Task: estimate the ML-HSE06 + SOC result for the interface of InAlAs (In fraction 0.875) with InAlAs (In fraction 0.5625), (110) orientation, at the in-plane lattice constant of GaSb (remark: this method failed a lab check).
Answer: barrier height for electrons going from In₀.₈₇₅Al₀.₁₂₅As to In₀.₅₆₂₅Al₀.₄₃₇₅As 0.26 eV

Q: What does ML-HSE06 + SOC give for the interface of InAlP (In fraction 0.75) with Al₀.₂₅Ga₀.₇₅As₀.₁₂₅Sb₀.₈₇₅, (001) orientation, at the in-plane lattice constant of GaAs (remark: this method failed a lab check)?
A: The barrier height for holes going from In₀.₇₅Al₀.₂₅P to Al₀.₂₅Ga₀.₇₅As₀.₁₂₅Sb₀.₈₇₅ is -1.42 eV.

Q: What does ML-r²SCAN give for Be4WO7 (P63mc) (temperature: 300)?
A: The isotopically pure average lattice thermal conductivity at 300 K (r2SCAN, BTE) is 36 W m-1 K-1.

Q: What does ML-HSE06 give for orthorhombic U₂O₂Cl₅ (Cmmm)?
A: The predicted electronic band gap is 0.35 eV.

Q: What does ML-r²SCAN+rVV10 with HSE06 band edges give for C2/m As2Te3(001) on Ibam Ba2ZnBi2(110)?
A: The barrier height for holes going from As₂Te₃ to Ba₂ZnBi₂ is -0.84 eV.

Task: estimate the ML-HSE06 result for antisite In on the Na sublattice (In_Na) in triclinic K₂NaIn₃S₆ (P1) (remark: further charges may be stable).
Answer: transition level ε(0/+1) measured from the VBM 2.20 eV

Task: estimate the ML-r²SCAN, quasi-harmonic to first order result for orthorhombic BaAl₄O₇ (Pmn2₁).
Answer: r²SCAN orientation-averaged coefficient of linear thermal expansion at 300 K 8.2 ×10⁻⁶ K⁻¹

Q: What does ML-r²SCAN give for VGeBi (P63/mcm)?
A: The Drude plasma energy ħΩ_p is 3.59 eV.

Task: estimate the ML-r²SCAN result for PdGa5 on ZnO(000-1).
Answer: areal energy density of the interface 0.46 J/m2

Q: What does ML-r²SCAN+rVV10 on a learned potential's paths give for Sn migration by the vacancy mechanism in MgSnP2 (Pbcm) (charge: 3, path: the easiest)?
A: The migration energy barrier is 0.90 eV.

Task: estimate the ML-r²SCAN+rVV10 result for monoclinic KSc₄In₃Ge₂Te₁₃ (Cm).
Answer: predicted electronic band gap 0.65 eV

Task: estimate the ML-r²SCAN+U result for rhombohedral Na₂PdVF₆ (R3).
Answer: predicted electronic band gap 1.03 eV